Pb1 Se1 Ta2 [P4/nmm] by ML-r2SCAN+rVV10, quasi-harmonic to first order → mean linear thermal expansion coefficient at room temperature from r2SCAN 12 10⁻⁶/K
Co2Ca [Pnma] by ML-r2SCAN, quasi-harmonic to first order → mean linear thermal expansion coefficient at room temperature from r2SCAN 15 10⁻⁶/K